La₂Ta₂(TeO₄)(PO₄)₄(SO₄) (space group P1, #1)
functional: ML-HSE06
estimated electronic band gap: 4.3 eV

Bi15InV16O64 (space group I-4m2), Bi and In on each other's sites, charge: 0
functional: ML-r²SCAN
total energy change on exchanging the positions of two nearby atoms: 0.6 eV

RbPb₂P₅O₁₅ (space group Pc, #7)
functional: ML-r²SCAN
CBM effective mass: 1.6 m0

Sr2Cu3As4 (space group P-4m2)
functional: ML-r²SCAN
estimated electronic band gap: 0.0 eV

Sc₂HfMoN₄(211) surface (space group Pmmn, #59)
functional: ML-r²SCAN
surface energy σ: 2.2 J m⁻²

Os(0001)/MgWO₄(−111) (wolframite type) stack
functional: ML-r2SCAN+rVV10 with HSE06 band edges
ΦBn: 1.1 eV

Rb₃WH₇ (space group Fmm2, #42)
functional: ML-HSE06
estimated electronic band gap: 2.8 eV

IrSF (space group P3m1, #156)
functional: ML-r2SCAN+rVV10
CBM effective mass: 1.4 m0